ML-r²SCAN gives PtTi2B2 (space group P2/c) a plasma frequency of 3.2 eV.

ML-r²SCAN predicts that crystalline AlTa on amorphous HfO2 (remark: a learned potential made the glass; this method failed a lab check) has an effective metal work function of 3.7 eV.

an ML model of a dielectric-dependent hybrid+SOC predicts that the AgTaO3/KTaO3 interface on SrTiO3(001) (remark: this method failed a lab check) has a conduction-band offset (KTaO3 minus AgTaO3) of -0.2 eV.

ML-PBEsol predicts that Co3Mo2Ge (space group Cmmm) has an intrinsic resistivity at 300 K of 40 μΩ cm.

ML-HSE06+SOC predicts that the Al0.75In0.25As/Al0.75Ga0.25As0.5Sb0.5 interface on GaAs0.8125Sb0.1875(001) (remark: this method failed a lab check) has a valence-band offset (In0.25Al0.75As minus Al0.75Ga0.25As0.5Sb0.5) of -0.6 eV.

an ML model of a learned potential gives glassy Ge19Si14Sb17Se50 a volumetric mass density of 4.3 g cm⁻³.

ML-r²SCAN+rVV10 gives 1L BiOCl supported on Pt(100) a work of separation without relaxation of 0.6 J m⁻².

ML-r²SCAN predicts that Hf2Mn3Zn2N8 (space group Pa-3) has a formation energy of -0.8 eV atom⁻¹.